Estimates, from a fitted model

entry: Zn₂Pd₃B | ML-estimated Debye temperature Θ_D | 300 kelvins
The ML-estimated Debye temperature θ_D of Nd₂Os₁₇ is 311 K.
Summary
HfNiAs
ML-estimated Debye characteristic temperature: 241 K
TiCd2B2Rh5; ML-estimated Debye temperature Θ_D; 370 K
OK so Ca₂Ti₂Sb₂IF₂ has an ML-estimated Debye temperature of 222 K.
Specification: ML-estimated Debye temperature of Lu₀.₈Zr₀.₂MnSi, 428 K
The ML-estimated Debye temperature of SbIr₂ (room temperature) is 250 kelvins.
GdBi₃'s ML-estimated Debye temperature is 130 kelvins.